Estimates, from a fitted model

Columns: ML-estimated formation enthalpy [eV/atom]; ML-estimated Debye temperature [K]; ML-estimated thermal conductivity κ [W/(m K)]; ML-estimated highest phonon frequency [meV]
Ga6Ti: -0.25 310 25 33.6
CeC: -0.47 290 11 81.2
SiH4: 0.03 220 6.9 304
MnCo6: -0.04 450 63 35.6
DyH3: -0.63 430 6.5 186
Mn2Ni: -0.13 410 25 34.8
CaH4I2O2: -1.34 190 1.3 330
Ce4Ta3Rh2C8: -0.62 350 5.2 107
Ga2Ir5O16: -1.03 460 15 98.0
Rb2N: -0.11 140 1.3 76.8
Y2MnO2F6: -3.66 420 2.1 89.4
Co7Te10: -0.20 260 4.3 31.3
Na2Al2GeO6 [C2/c, #15]: -2.70 520 3.4 115
Fe17O15: -1.39 450 6.8 47.7
YbAu3Cl12: -0.84 120 1.0 49.8
Cs6Co2CuBr12: -1.50 120 0.55 29.6
SiSn3S5: -0.58 210 0.9 67.3
AgReS4: -0.32 200 2.1 58.7
HfAu: -0.59 250 37 18.2
CaGa2H8: -0.13 320 3.2 247
CsGaH4: -0.25 160 1.8 225
GaBMo: -0.36 560 27 79.0
BaP2O4 [C2]: -2.61 290 2.4 134
IrIn: -0.20 230 34 20.7
CrAu [Pm-3m, #221]: -0.07 270 42 24.1
Ge2Ga [I4/mcm, #140]: -0.01 300 24 30.2
IrPd2: 0.08 340 90 26.9
NaLaO2 [I4_1/amd, #141]: -2.96 380 3.3 54.1
Mg12Ni31: -0.18 410 31 40.9
SrSb: -1.07 210 1.8 21.1
Ge2SbS6: -0.35 220 1.9 53.7
HfSb3: -0.44 240 11 22.3